Machine-learning estimates, not calculations

With ML-r2SCAN+rVV10, we obtain for a P6/mmm yttrium diboride (10-10)/F-43m boron arsenide (110) stack (remark: this method failed a lab check: work of separation) a work of separation of 2.8 J/m².

With ML-r2SCAN+rVV10, we obtain for a P4/nmm zirconium silicon sulfide (001)/Pm-3m cesium lead bromide (110) stack (remark: this method failed a lab check: work of separation) a work of separation of 0.2 J/m².

With ML-r2SCAN+rVV10, we obtain for calcium(001) on magnesium oxide (110) (remark: this method failed a lab check: a work of adhesion's change between two substrates) a work of separation of 1.7 J/m².

Calculations on Pm-3m RuAl(110) on I-42d CuInTe2(110) with ML-r2SCAN+rVV10 (remark: this method failed a lab check: work of separation) yield a work of separation of 2 J/m².

With ML-r2SCAN+rVV10, we obtain for a Fm-3m barium telluride (100)/P43212 yttrium pyrogermanate (001) stack a work of separation of 0.8 J/m².

With ML-r2SCAN+rVV10, we obtain for a Pm-3m ZrIr3(100)/R-3 Pd20Te7(01-12) stack a work of separation of 3.7 J/m².

With ML-r2SCAN+rVV10, we obtain for a Fm-3m potassium iodide (110)/Pnma SrGd2O4(001) stack a work of separation of 0.4 J/m².

Calculations on a Fm-3m gold(110)/F-43m gallium arsenide (100) stack with ML-r2SCAN+rVV10 (remark: this method failed a lab check: work of separation) yield a work of separation of 1.7 J/m².

With ML-r2SCAN+rVV10, we obtain for a P6/mmm niobium diboride (10-11)/I4/mmm zirconium dihydride (101) stack a work of separation of 2.8 J/m².

Calculations on Immm Nb3B4(101) on Fm-3m VN(100) with ML-r2SCAN+rVV10 yield a work of separation of 2.7 J/m².

With ML-r2SCAN+rVV10, we obtain for a Pm-3m MgPd(111)/P63/mmc ruthenium(0001) stack a work of separation of 3.2 J/m².

With ML-r2SCAN+rVV10, we obtain for a Fm-3m actinium(100)/R-3m thorium(IV) nitride (0001) stack (remark: this method failed a lab check: work of separation) a work of separation of 1.6 J/m².

With ML-r2SCAN+rVV10, we obtain for a Fm-3m gold(100)/R-3m Bi2GeTe4(0001) stack (remark: this method failed a lab check: work of separation) a work of separation of 0.9 J/m².

Calculations on a R3c BiAlO3(11-20)/Pnma calcium stannate (100) stack with ML-r2SCAN+rVV10 yield a work of separation of 3 J/m².

With ML-r2SCAN+rVV10, we obtain for an I4/m barium calcium tungstate (110)/F-43m zinc telluride (100) stack a work of separation of 1.2 J/m².

Calculations on a P4/mbm yttrium tetraboride (110)/Fddd titanium disilicide (010) stack with ML-r2SCAN+rVV10 yield a work of separation of 2.8 J/m².

With ML-r2SCAN+rVV10, we obtain for a Pnnm Ti2Se(010)/P63/mmc hafnium(10-10) stack a work of separation of 3.2 J/m².

Calculations on an I41/amd tin(100)/I41md niobium phosphide (101) stack with ML-r2SCAN+rVV10 yield a work of separation of 2 J/m².

Calculations on a P-4m2 InGaSb2(001) [zincblende (100)]/Pnnm tetraindium tritelluride (010) stack with ML-r2SCAN+rVV10 yield a work of separation of 0.5 J/m².

Calculations on P63/mmc Hf2S(0001) on P63mc ZnO(11-20) with ML-r2SCAN+rVV10 (remark: this method failed a lab check: work of separation) yield a work of separation of 3.6 J/m².

With ML-r2SCAN+rVV10, we obtain for a Fm-3m copper(100)/R-3c sodium nitrate (10-14) stack (remark: this method failed a lab check: work of separation) a work of separation of 0.6 J/m².

Calculations on Pm-3m PdCu3(111) on P-3m1 CaCd2As2(0001) with ML-r2SCAN+rVV10 (remark: this method failed a lab check: work of separation) yield a work of separation of 1.6 J/m².

Calculations on Fm-3m NbN(100) on Pnma Co2Si(101) with ML-r2SCAN+rVV10 yield a work of separation of 3.3 J/m².

With ML-r2SCAN+rVV10, we obtain for P4/mmm CuAu(101) on P6/mmm TiB2(10-12) a work of separation of 3.1 J/m².